Task: estimate the ML-r2SCAN+rVV10 result for YTi<sub>2</sub>Ir<sub>2</sub> [No. 139].
Answer: elastic constant (C33) 230 GPa

Task: estimate the ML-r2SCAN+rVV10 result for Ge<sub>10</sub>H<sub>18</sub>W<sub>2</sub>O<sub>2</sub> [No. 2].
Answer: elastic constant (C33) 30 GPa

Q: What does ML-DFT (r2SCAN) give for TaVCo2Si2 [Pmn21]?
A: The elastic constant (C33) is 427 GPa.

Task: estimate the ML-r2SCAN+rVV10 and r2SCAN result for Ni2TePo [Pmc21].
Answer: elastic constant (C33) 105 GPa

Q: What does ML-DFT (r2SCAN) give for Sc<sub>5</sub>TiAl<sub>6</sub> [No. 71]?
A: The elastic constant (C33) is 151 GPa.

Task: estimate the ML-DFT (r2SCAN) result for Sc2Mg3Ag [Pmm2].
Answer: elastic constant (C33) 99 GPa

Q: What does ML-DFT (r2SCAN) give for Sr4MnN4 [P-1]?
A: The elastic constant (C33) is 109 GPa.

Q: What does ML-DFT (r2SCAN) give for CsUO2(SeO3)Br [P21/c]?
A: The elastic constant (C33) is 32 GPa.

Task: estimate the ML-DFT (r2SCAN) result for La<sub>5</sub>S<sub>7</sub> [No. 12].
Answer: elastic constant (C33) 113 GPa

Task: estimate the ML-r2SCAN+U result for Nd<sub>2</sub>Ti<sub>2</sub>Fe<sub>3</sub>GeO<sub>13</sub> [No. 2].
Answer: elastic constant (C33) 241 GPa

Task: estimate the ML-DFT (r2SCAN) result for MgIn<sub>8</sub> [No. 139].
Answer: elastic constant (C33) 46 GPa

Q: What does ML-DFT (r2SCAN) give for ScMg<sub>2</sub>Ni [No. 63]?
A: The elastic constant (C33) is 89 GPa.

Task: estimate the ML-r2SCAN+rVV10 and r2SCAN result for Zn<sub>2</sub>GeTe<sub>4</sub> [No. 121].
Answer: elastic constant (C33) 52 GPa

Task: estimate the ML-DFT (r2SCAN) result for ScRu<sub>2</sub>Ge<sub>2</sub> [No. 139].
Answer: elastic constant (C33) 241 GPa

Q: What does ML-DFT (r2SCAN) give for Sc<sub>11</sub>CuTe<sub>6</sub>Se<sub>11</sub> [No. 5]?
A: The elastic constant (C33) is 89 GPa.

Task: estimate the ML-r2SCAN+rVV10 result for Ge2ZrO6 [C2/m].
Answer: elastic constant (C33) 282 GPa

Q: What does ML-DFT (r2SCAN) give for Zr<sub>3</sub>NbV<sub>2</sub>W<sub>3</sub> [No. 127]?
A: The elastic constant (C33) is 237 GPa.

Task: estimate the ML-DFT (r2SCAN) result for U<sub>2</sub>AgS [No. 63].
Answer: elastic constant (C33) 132 GPa

Q: What does ML-DFT (r2SCAN) give for LaCoPdSbAs [No. 129]?
A: The elastic constant (C33) is 174 GPa.

Q: What does ML-DFT (r2SCAN) give for Ca<sub>9</sub>Ti<sub>3</sub>Ag<sub>3</sub>SnPd<sub>6</sub> [No. 191]?
A: The elastic constant (C33) is 82 GPa.

Task: estimate the ML-r2SCAN+U result for BiCrO4F [P21/c].
Answer: elastic constant (C33) 91 GPa

Task: estimate the ML-DFT (r2SCAN) result for SrYNi<sub>2</sub> [No. 123].
Answer: elastic constant (C33) 88 GPa

Q: What does ML-DFT (r2SCAN) give for La3Se4 [C2/m]?
A: The elastic constant (C33) is 77 GPa.

Q: What does ML-DFT (r2SCAN) give for La3AgSiSe7 [P63]?
A: The elastic constant (C33) is 95 GPa.